1. Ga₆Na₂Rb₃KO₁₂ [Pbca], T/K = 300: ML-r²SCAN+rVV10 lattice thermal conductivity without isotope scattering 1.10 W/m·K
2. NaCu3Ti2O6 [P3m1], at 300 K: ML-r²SCAN+U lattice thermal conductivity without isotope scattering 7.0 W/m·K
3. Fe₂Tl₂TiBaO₉ [P-1]: ML-r²SCAN+rVV10 mean κ_lat at 300 K with no phonon–isotope scattering (r2SCAN phonon BTE) 2.00 W/m·K
4. InTlS₂F₂ [P4/nmm], T/K = 300: ML-r2SCAN lattice thermal conductivity without isotope scattering 1.26 W/m·K
5. AlTeO₄H [P2₁/m], temperature: 300: ML-r2SCAN mean κ_lat at 300 K with no phonon–isotope scattering (r2SCAN phonon BTE) 7.1 W/m·K
6. C₁₆H₁₃NO₇Zn [P-1], T/K = 300: ML-r²SCAN+rVV10 lattice thermal conductivity without isotope scattering 1.99 W/m·K
7. Gd2FeSbO7 [Imma], at 300 K: ML-r²SCAN+U lattice thermal conductivity without isotope scattering 2.60 W/m·K
8. MoNdO₄Br [C2/m], T/K = 300: ML-r2SCAN lattice thermal conductivity without isotope scattering 1.38 W/m·K
9. DyNdSr₂O₆ [P2₁/c]: ML-r2SCAN mean κ_lat at 300 K with no phonon–isotope scattering (r2SCAN phonon BTE) 2.20 W/m·K
10. AgCuAlF6 [C2/c], at 300 K: ML-r²SCAN+U lattice thermal conductivity without isotope scattering 1.31 W/m·K
11. La2WO6 [Fmmm], at 300 K: ML-r2SCAN lattice thermal conductivity without isotope scattering 3.3 W/m·K
12. Zn4In6N12Te [I-43m], at 300 K: ML-r2SCAN lattice thermal conductivity without isotope scattering 12.0 W/m·K